I-4 Ni3P(110) on Pnma BeAl2O4(010)
functional: ML-r²SCAN+rVV10 with HSE06 band edges
remark: this method failed a lab check
electron barrier height: 4.0 eV

Y2Si2O7(010) covered by RuO2(100)
functional: ML-r²SCAN+rVV10 with HSE06 band edges
remark: this method failed a lab check
electron barrier height: 4.8 eV

RbI(100) covered by ScGe(001)
functional: ML-r²SCAN+rVV10 with HSE06 band edges
remark: this method failed a lab check
electron barrier height: 1.2 eV

cubic PbTiO3(100) covered by V3Sb(100)
functional: ML-r²SCAN+rVV10 with HSE06 band edges
remark: this method failed a lab check
electron barrier height: 0.3 eV